Rough figures, taken from calculations and perturbed at random

compound; case; functional; pair binding energy (positive means attraction) for neutral defects [eV]
wurtzite aluminum nitride; Hf–vacancy complex (HfAl–VN); approximate hybrid DFT (HSE06); 3.09